Surrogate-model predictions

When R$\bar{3}$m As(0001) on top of I4/mmm HfH$_2$(101) is calculated with surrogate r2SCAN+rVV10, the work of separation is 1.13 J/m².
We ran surrogate r2SCAN+rVV10 on Pmmn CuTe(001) on top of Fm$\bar{3}$m VN(100) and found that its work of separation is 0.63 J/m².